Machine-learning estimates for materials that may not exist.

ML-r2SCAN run on InFe₉Si₂ (space group No. 141) finished: magnetisation = 1.77 T